Surrogate-model predictions

At the surrogate HSE06 level, interstitial He with charge +2 in wurtzite AlN shows a migration enthalpy of 1.92 eV.
According to surrogate r2SCAN, C on O moving with a neighbouring V_O in charge state +2 in SnO2 (rutile) has a migration barrier of 2.1 eV.
According to ML-r2SCAN, diffusing Cu interstitials with charge -1 in La2O3 (hexagonal) has a hopping barrier for long-range diffusion of 0.82 eV.
According to ML-r2SCAN, As migration by the vacancy mechanism in SiC [F-43m] (3C, on Si's site, paired with a vacancy of Si, charge -2) has a migration barrier of 3.34 eV.
According to ML-HSE06, interstitial Ge atoms [+2] in BN [F-43m] (zinc-blende) has a migration barrier of 2.4 eV.
According to estimated HSE06, Mo migration by the interstitial mechanism in WS2 [P63/mmc] (bulk 2H, charge 0) has a diffusion barrier of 1.5 eV.
According to ML-r2SCAN, interstitial Fe atoms carrying total charge +2 in LaAlO3 (rhombohedral) has a kinetic barrier to long-range diffusion of 1.85 eV.
According to estimated r2SCAN, iodine hopping via vacancies in GaAs [F-43m] (zinc-blende, on As's site, paired with a vacancy of As, charge +1) has an activation energy for migration of 2.92 eV.
At the ML-predicted r2SCAN level, vacancy-mediated C diffusion in Si2N2O [Cmc21] (orthorhombic, on N's site, paired with a vacancy of N, charge 0) shows a rate-limiting migration barrier of 4.51 eV.
At the surrogate r2SCAN level, S(O) diffusing via V(O), q = +2 in GeO2 (rutile) shows a long-range migration barrier of 2.53 eV.
According to surrogate HSE06, the interstitial Ag atom with charge +2 in ZrSiO4 (zircon-type) has a migration barrier of 0.27 eV.
At the surrogate r2SCAN level, Ag_Zr bound to a nearest-neighbour Zr vacancy in ZrN [Fm-3m] (rock-salt) shows a long-range migration barrier of 3.34 eV.
According to surrogate r2SCAN, Pt_i(+2) in zinc-blende ZnSe has a migration energy of 0.75 eV.
At the ML-estimated r2SCAN level, S_C with a neighbouring V_C in rock-salt TaC shows a hopping barrier for long-range diffusion of 3.81 eV.
According to ML-predicted HSE06, interstitial Ga [+1] in Cu2O (cuprite) has an energy barrier for diffusion (excluding formation) of 0.5 eV.
According to surrogate r2SCAN, Cu hopping via vacancies in CaF2 [Fm-3m] (fluorite-type, on Ca's site, paired with a vacancy of Ca, charge -3) has a rate-limiting migration barrier of 1.63 eV.